According to ML-hybrid DFT (HSE06), WCa₂SrSe₆ [R3, No. 146] has a formation energy of -1.33 eV/atom. According to ML-r2SCAN+U, AuTa16Mo7O48 [P-1] has a formation energy of -2.75 eV/atom. According to ML-DFT (r2SCAN), Pd₃AlTi [C2/m, No. 12] has a formation energy of -0.71 eV/atom. According to ML-DFT (r2SCAN), Co₃WZr₂ [R3̄m, No. 166] has a formation energy of -0.13 eV/atom.